Approximate values from a learned model for real and hypothetical materials:

AgGa5S8 in F-43m by ML-r2SCAN+rVV10 => estimated electronic band gap 0.34 eV